| crystal | space group | system | functional | result |
|---|---|---|---|---|
| tetragonal Ti<sub>32</sub>Mn<sub>7</sub>W | I4/mmm | - | ML-r2SCAN | interband contribution to ε<sub>2</sub> at 1.5 eV 26.5 |
| tetragonal Fe<sub>2</sub>VGa<sub>2</sub> | P4/mbm | - | ML-r2SCAN | reflectivity at 450 nm 50.0 % |
| orthorhombic monocalcium gallate | Ama2 | at 300 K | ML-r2SCAN | lattice thermal conductivity κ<sub>l</sub> in the c direction 2.19 W/m-K |
| monoclinic NaPaBr<sub>6</sub> | C2/m | - | ML-r2SCAN+SOC | conduction-band spin-splitting coefficient α 0.0000 eV Å |